Surrogate-model predictions

ML-predicted r²SCAN+rVV10 run on Fd-3m YRh2(110) on Fm-3m SnF3(110) (remark: this method failed a lab check: work of separation) finished: work per unit area to separate the interface into two free surfaces = 2.97 J m⁻²
ML-predicted r²SCAN+rVV10 run on film of SrSn (010) on IrO2 (100) finished: work per unit area to separate the interface into two free surfaces = 2.39 J m⁻²
ML-predicted r²SCAN+rVV10 run on film of SiO2 (001) [P4_12_12] on Sb2TeSe2 (0001) finished: work per unit area to separate the interface into two free surfaces = 0.61 J m⁻²
ML-predicted r²SCAN+rVV10 run on film of Ir (111) on Ni3Si (110) finished: work per unit area to separate the interface into two free surfaces = 4.98 J m⁻²
ML-predicted r²SCAN+rVV10 run on film of NbPd3 (001) on Pt2Si3 (0001) finished: work per unit area to separate the interface into two free surfaces = 3.73 J m⁻²
ML-predicted r²SCAN+rVV10 run on film of NiTe2 (0001) on Ti3Al (0001) finished: work per unit area to separate the interface into two free surfaces = 2.19 J m⁻²
ML-predicted r²SCAN+rVV10 run on film of Ru (10-10) on HfB2 (0001) finished: work per unit area to separate the interface into two free surfaces = 6.26 J m⁻²
ML-predicted r²SCAN+rVV10 run on Fd-3m LaNi2(100) on R-3m PtCoO2(0001) finished: work per unit area to separate the interface into two free surfaces = 4.88 J m⁻²
ML-predicted r²SCAN+rVV10 run on film of LaGa2 (10-12) on CuAl (001) finished: work per unit area to separate the interface into two free surfaces = 2.36 J m⁻²
ML-predicted r²SCAN+rVV10 run on film of Cd (10-11) on NaInS2 (10-11) (remark: this method failed a lab check: work of separation) finished: work per unit area to separate the interface into two free surfaces = 0.55 J m⁻²
ML-predicted r²SCAN+rVV10 run on film of δ-NbN (100) on CuCl (110) (remark: this method failed a lab check: work of separation) finished: work per unit area to separate the interface into two free surfaces = 1.01 J m⁻²
ML-predicted r²SCAN+rVV10 run on film of Sc3InN (100) on Sr2ZnN2 (001) (remark: this method failed a lab check: work of separation) finished: work per unit area to separate the interface into two free surfaces = 1.35 J m⁻²
ML-predicted r²SCAN+rVV10 run on film of YCu5 (10-10) on CoSn2 (101) finished: work per unit area to separate the interface into two free surfaces = 2.29 J m⁻²
ML-predicted r²SCAN+rVV10 run on film of Ti5Si4 (100) on Na2O (111) (remark: this method failed a lab check: work of separation) finished: work per unit area to separate the interface into two free surfaces = 1.57 J m⁻²
ML-predicted r²SCAN+rVV10 run on Fm-3m Pd(111) on R-3m Ti5Al2C3(0001) finished: work per unit area to separate the interface into two free surfaces = 5.64 J m⁻²
ML-predicted r²SCAN+rVV10 run on film of Pd (001) on Ti-terminated Ti5Si3 (0001) (remark: this method has passed no lab check, and failed one on pairs that react) finished: reversible work per unit area to separate the interface into two free surfaces = 4.89 J m⁻²